ML-r²SCAN with HSE06 band edges gives the Ni₃Sb/Ge (110) contact (remark: this method failed a lab check) an electron barrier of 0.6 eV.
ML-r2SCAN gives TaInSb in P4/nmm, tetragonal a shear modulus of 58 GPa.